Rough figures, taken from calculations and perturbed at random

Crystal & Symmetry & System & Method & Remark & Result \\
\hline
theta-Al2O3 & C2/m & Mg on Al's site next to a vacancy of Al & approximate HSE & the host may rearrange around Mg_Al–v_Al(+1); Mg_Al–v_Al can rearrange into a lower defect & (+/-) charge transition level above the VBM 1.23 eV \\
InP & - & C substituting for P complexed with an In monovacancy & approximate HSE & C_P–v_In(0) can rearrange into a lower defect; C_P–v_In can rearrange into a lower defect & (0/3-) charge transition level above the VBM 0.96 eV \\
polar orthorhombic HfO2 & Pca2_1 & H interstitial defect complexed with a H interstitial defect & approximate HSE & - & (2+/0) charge transition level above the VBM 4.42 eV \\
La2O3 & P-3m1 & Si interstitial migration, hexagonal, q=+4 & approximate r²SCAN & The lowest form's or the saddle's largest moves, in the smaller cell and then in HSE06, add up to over 0.8 Å, so HSE06's value is less sure & energy barrier for migration within the (0 0 1) plane 2.24 eV \\
GaN & - & C substituting for N complexed with a F interstitial defect & approximate HSE & C_N–F_i can rearrange into a lower defect; F_i can rearrange into a lower defect & binding energy Eb for C_N′ + F_i′ → (C_N–F_i)′′ (energy released on pairing) -0.36 eV \\
BN & F-43m & Zr interstitial migration, zinc-blende, q=+2 & approximate r²SCAN & - & barrier to long-range migration in three dimensions 3.76 eV \\
Si & - & C at a substitutional site complexed with Zn at a substitutional site & approximate HSE & - & acceptor ionization energy (0/-) -0.03 eV \\